Learned estimates of DFT results for real and hypothetical materials

We ran ML-r²SCAN on VAs (Pbca) (at 300 K) and found that its c-axis lattice thermal conductivity is 16.2 W m-1 K-1.
When tetragonal sodium lutetium fluoride (I4₁/a) (at T = 300 K) is calculated with ML-r²SCAN, the c-axis lattice thermal conductivity is 2.34 W m-1 K-1.
We ran ML-r²SCAN on Ca2ZnS3 (P-3m1) (at 300 K) and found that its c-axis lattice thermal conductivity is 1.74 W m-1 K-1.
When rhombohedral chromium tantalum oxide Cr₂Ta₂O₁₁ (R3̄m) (at T = 300 K) is calculated with ML-r²SCAN, the c-axis lattice thermal conductivity is 0.98 W m-1 K-1.
When ZrO3 (P21/m) (at 300 K) is calculated with ML-r²SCAN+rVV10, the c-axis lattice thermal conductivity is 3.18 W m-1 K-1.
When monoclinic iron aluminum chromium oxide FeAlCrO₄ (C2/c) (at T = 300 K) is calculated with ML-r²SCAN+U, the c-axis lattice thermal conductivity is 30.4 W m-1 K-1.
When rhombohedral barium tin phosphide BaSn₂P₂ (R3̄m) (at T = 300 K) is calculated with ML-r²SCAN+rVV10, the c-axis lattice thermal conductivity is 4.9 W m-1 K-1.
We ran ML-r²SCAN+rVV10 on monoclinic Pd(SeO₄)₂ (C2/m) (at T = 300 K) and found that its c-axis lattice thermal conductivity is 6.2 W m-1 K-1.
We ran ML-r²SCAN+U on Cr4InHg3F22 (Pbcn) (at 300 K) and found that its c-axis lattice thermal conductivity is 1.15 W m-1 K-1.
We ran ML-r²SCAN on tetragonal Sr₂Be₂AsPO (I4/mmm) (at T = 300 K) and found that its c-axis lattice thermal conductivity is 4.1 W m-1 K-1.
When rhombohedral lithium scandium sulfide LiScS₂ (R3m) (at T = 300 K) is calculated with ML-r²SCAN, the c-axis lattice thermal conductivity is 2.44 W m-1 K-1.
When triclinic ZnAl₂Te₂S₂ (P1) (at T = 300 K) is calculated with ML-r²SCAN+rVV10, the c-axis lattice thermal conductivity is 8.8 W m-1 K-1.
When monoclinic Fe(SiO₄)F (C2/c) (at T = 300 K) is calculated with ML-r²SCAN+U, the c-axis lattice thermal conductivity is 11.2 W m-1 K-1.
When LaCuO2 (R-3m) (at 300 K) is calculated with ML-r²SCAN, the c-axis lattice thermal conductivity is 16.2 W m-1 K-1.
When YP2S6 (P-1) (at 300 K) is calculated with ML-r²SCAN+rVV10, the c-axis lattice thermal conductivity is 1.15 W m-1 K-1.
When HgIn4Sb4Te (R3m) (at 300 K) is calculated with ML-r²SCAN+rVV10, the c-axis lattice thermal conductivity is 1.29 W m-1 K-1.